This document contains no calculations or measurements, only machine-learned estimates of what each named method would give. Some random noise has been added.

With the estimated hybrid DFT (HSE06) functional, the binding energy Eb (neutral pair from neutral constituents, positive means attraction) for a Cr substitutional on W adjacent to a Sb substitutional on Se in 2H-tungsten diselenide works out to 0.4 eV.
The estimated DFT (r2SCAN) functional places the work of adhesion (energy per area to part the interface into relaxed surfaces, leaving the impurity where the energy is lower) for In(101) in contact with rock salt-structured HfN(001) across an interface containing 4.5 Mn atoms per square nanometre (remark: not checked against measurements) at 2.0 J/m².
Density functional theory with estimated hybrid DFT (HSE06) puts the binding energy Eb for neutral pair from neutral constituents (positive if bound) for Sb substituting for As paired with C substituting for B in cubic BAs (F-43m) at 0.62 eV.
With exchange and correlation described by estimated hybrid DFT (HSE06), the Eb for neutral pair from neutral constituents (positive = bound) for Sb on Ge's site next to interstitial Nb in diamond-cubic Ge (Fd-3m) is 0.5 eV.
What does estimated hybrid DFT (HSE06) give for the association energy (positive = bound) for neutral defects of B at a substitutional site complexed with vanadium at a substitutional site in Si-I? 1.8 eV.
Modelling an interface holding B at a dose of 8.8e14 cm^-2 between Nb(110) and rutile-structured SnO₂(100) (remark: not checked against measurements) with estimated DFT (r2SCAN), one finds that the work of separation after relaxation is 2.49 J/m².
Estimated DFT (r2SCAN) | a film of Ru(0001) on spinel-structured MgGa₂O₄(001) with F impurities at 1.1e15 cm⁻² at the interface (remark: not checked against measurements) | relaxed interfacial work of separation | 0.3 J/m²
In the estimated hybrid DFT (HSE06) description of a B–La defect pair (B_{i}–La_{Si}) in 4H-SiC, the Eb (energy cost of separating the pair) for neutral pair from neutral constituents is 2.7 eV.
The estimated hybrid DFT (HSE06) result for the Eb (positive = bound) for neutral pair from neutral constituents of a complex of O-site Se and O-site Se in anatase titanium(IV) oxide is about 0.6 eV.
Question: For the Mg(0001)/W-terminated tungsten carbide-structured WC(0001) stack with H at a coverage of 1 ML between the layers (remark: this method has passed no lab check, and failed one on pairs that react), what is the relaxed separation work in estimated r²SCAN+rVV10? Answer: about 1.6 J/m².
For a dopant-vacancy complex of composition GaV in diamond cubic Si (Fd-3m, #227) with an interstitial C atom attached (remark: all defects neutral), the estimated hybrid DFT (HSE06) incremental interstitial binding energy is 5.8 eV.
In the case of a film of Bi(0001) on MnP-structured NiSi(011) with S at 1.57 monolayer coverage at the interface (remark: not checked against measurements), the work of adhesion (energy per area to part the interface into relaxed surfaces, leaving the impurity where the energy is lower) from estimated DFT (r2SCAN) is about 0.3 J/m².
The entry for the C interstitial where Al meets Ge(100) (remark: an idealized interface) records the estimated DFT (r2SCAN) best-site segregation energy (interface minus semiconductor interior) as -3.9 eV.
Going by estimated hybrid DFT (HSE06), the binding energy Eb for neutral pair from neutral constituents (> 0 is attractive) for the Bi-Ru pair (BiSi–RuSi) in zinc blende SiGe (F-43m, long-range-ordered alloy) should be 1.6 eV.
With exchange and correlation described by estimated hybrid DFT (HSE06), the binding energy (positive if bound) for neutral pair from neutral constituents for the Pt–Mn complex ($\mathrm{Pt_{i}}$–$\mathrm{Mn_{i}}$) in zinc-blende gallium(III) antimonide (F$\bar{4}$3m) is 1.2 eV.
The estimated hybrid DFT (HSE06) prediction for the binding energy (positive if they attract) (between neutral defects) of a Zn–S defect pair (Zn_i–S_Ge) in zinc-blende SiGe (an ordered alloy) is about 2.1 eV.
Within the estimated DFT (r2SCAN) approximation, the segregation energy (energy change on moving the dopant from inside the semiconductor to its most stable interface site) for vanadium at an interstitial site located at the Si(110)/Pt boundary (remark: an idealized interface) takes the value about -1.49 eV.
